# Neural-network predictions for possibly hypothetical materials (not calculations)

triclinic Fe₃Mo₂O₈(SeO₃) (P-1, #2) by ML-r2SCAN+U and HSE06 -> high-frequency dielectric constant ε_∞ 4.1
triclinic NaPtF₆ (P-1, #2) by ML-r2SCAN and HSE06 -> high-frequency dielectric constant ε_∞ 2.7